Estimated by a model fitted to DFT

hexagonal NbN(10-10) with a LaGa2(10-11) overlayer
functional: ML-estimated r2SCAN+rVV10
work of separation: 2.06 J/m²

ErMg(100) with a Ni3Si(100) overlayer
functional: ML-estimated r2SCAN+rVV10
work of separation: 3.9 J/m²

Pbcn W2C(010) on P4/mmm MnIr(112)
functional: ML-estimated r2SCAN+rVV10
work of separation: 4.49 J/m²

Mo(111) with an Y3Ge4(001) overlayer
functional: ML-estimated r2SCAN+rVV10
work of separation: 3.34 J/m²